These notes report only estimates from a machine-learned model of what the named methods would give, not calculations or measurements. Some random noise has been added.

The interstitial-to-cluster binding energy obtained with ML-HSE06 for a single Co interstitial bound to the vacancy-centred BV cluster in silicon (remark: all defects neutral) is 4.2 eV.
Property: neutral binding energy (referenced to the two isolated neutral defects, positive if pairing is favoured); system: the nearest-neighbour pair of one In atom in place of a host Ge atom and a single vanadium atom replacing Si in SiGe, ordered as zinc blende (the real alloy is random); ML-HSE06 value: 0.8 eV.
As for an interstitial Au atom and the La-on-Ge substitution on neighbouring sites in germanium (remark: all defects neutral), the defect-pair binding energy with ML-HSE06 comes out at 2.2 eV.
For a complex of one vacancy and one Mg and two P on adjoining lattice sites in Ge (Fd-3m), ML-HSE06 gives the total neutral-cluster binding energy as 5.09 eV.
ML-HSE06 puts the defect-defect binding energy for a single Zr atom replacing Ge in the first coordination shell of interstitial O in germanium (remark: all defects neutral) at 1.83 eV.
The ML-HSE06 prediction for the defect-pair binding energy of the Ga-on-Si substitution paired with a single Pt atom replacing Ge at nearest-neighbour distance in SiGe, ordered as zinc blende (the real alloy is random) (remark: all defects neutral) is 0.1 eV.
